Neural-network predictions

compound, theory, remark, interfacial work of separation [J/m2]
rock salt-structured HfC(110)–Tl(0001) interface, ML-r2SCAN+rVV10, this method failed a lab check, 2.1